monoclinic C8H10Mn3N8O10 [P2_1/c, monoclinic] | ML-r²SCAN+rVV10 | hole effective mass mh* 18.7 mₑ
Ca2Zn7Cd7Te16 [P1] | ML-r²SCAN+rVV10 | hole effective mass mh* 0.88 mₑ
orthorhombic FrMgVF6 [Imma, orthorhombic] | ML-r²SCAN+U | hole effective mass mh* 31.4 mₑ
orthorhombic RbCa2IO6 [Pnnm, orthorhombic] | ML-r²SCAN | hole effective mass mh* 6.8 mₑ
monoclinic Ag2Te5 [Cc, monoclinic] | ML-r²SCAN+rVV10 | hole effective mass mh* 0.43 mₑ
triclinic SrZnMn(PO4)2 [P-1, triclinic] | ML-r²SCAN+U | hole effective mass mh* 20.3 mₑ
monoclinic Cs6Te2O9 [C2/c, monoclinic] | ML-r²SCAN | hole effective mass mh* 19.3 mₑ
Mn11Cu2H2Cl28 [P42/ncm] | ML-r²SCAN+U+rVV10 | hole effective mass mh* 7.5 mₑ